| crystal | symmetry | system | theory | remark | result |
|---|---|---|---|---|---|
| RhNi7Co5V3Ta2 | R-3m | - | ML-r2SCAN | - | predicted band gap 0.00 eV |
| β-AlGaO3–β-(AlxIn1−x)2O3 (x = 0.75) heterointerface, strained to β-Ga2O3 (−201) | - | - | an ML model of a dielectric-dependent hybrid+SOC | this method failed a lab check | hole barrier from the first layer into the second -0.14 eV |
| melt-quenched amorphous Zr0.68Y0.19Sc0.13Ox | - | - | ML-r2SCAN | a learned potential made the glass | static dielectric constant 22.6 |
| BeMgTe2 | I-42d | Li-for-Be substitution | ML-r2SCAN+rVV10 with HSE06 band edges | further charges may be stable | transition level above valence band (0/-1) 0.38 eV |
| Zn2MgCs2Te4 | Ibam | Te monovacancy, Δμ at the growth limit of lowest defect ΔHf | ML-r2SCAN with HSE06 band edges | further charges may be stable | formation energy with Fermi level in mid gap 1.75 eV |
| melt-quenched amorphous Mg0.7Si0.13La0.09Hf0.08Ox | - | - | ML-r2SCAN+rVV10 | a learned potential made the glass | formation energy -3.12 eV/atom |
| CrMgB14 | Imma | (110) slab | ML-r2SCAN | - | work function 4.54 eV |
| Y5As4S2 | C2/m | - | ML-r2SCAN | - | bulk modulus 73 GPa |